Estimates, from a fitted model

Columns: ML-estimated linear thermal expansion coefficient [ppm/°C]; ML-estimated highest zone-center phonon frequency [meV]; ML-estimated bulk modulus [GPa]; ML-estimated Debye temperature Θ_D [K]
Li0.94Ti0.71Ni0.29O2, 15.1 88 137 625
CrSc$_2$O$_6$, 8.2 110 137 505
Bi$_4$TiO$_8$, 10.9 93 75 270
Ba$_{0.5}$Eu$_{0.5}$O, 15.0 31 86 305
RuNbP, 7.6 50 238 452
Mn$_3$Si$_{0.5}$Ge$_{0.5}$C$_2$, 12.0 91 173 580
Zr$_3$GeC$_2$ (P6$_3$/mmc, hexagonal), 7.5 75 177 560
CsO$_9$SrV$_3$, 8.8 120 44.7 307
Ge$_{0.808}$Si$_{0.202}$S, 12.9 60 29.3 263
TeMoO6, 9.3 120 69 474
TiWO4, 6.5 95 220 543
MnAsSe, 15.0 33 40.4 243
Br$_3$Eu, 23.7 23 23.8 149
AlCrO$_3$, 7.0 93 238 819
SbAsF$_6$, 31.1 81 11.4 186
Ba0.9Sr0.1LiF2.8O0.1, 27.3 56 72 398